Surrogate-model predictions for known or invented materials

| Crystal | Method | Remark | Ideal work of separation (W_sep) [J/m^2] |
|---|---|---|---|
| Ag3AsS4 (010) [Pmn21] on top of InSe (0001) [R3m] | ML-r2SCAN+rVV10 | this method failed a lab check | 0.26 |
| Ce2N2Se (01-11) [P-3m1] on top of Cu2ZnSnS4 (001) [I-4] | ML-r2SCAN+rVV10 | this method failed a lab check | 1.20 |
| GeS (100) [Pnma] on top of NdZn (111) [Pm-3m] | ML-r2SCAN+rVV10 | this method failed a lab check | 2.04 |
| Mg3P2 (110) [Ia-3] on top of Y3Al5O12 (110) [Ia-3d] | ML-r2SCAN+rVV10 | this method failed a lab check | 2.06 |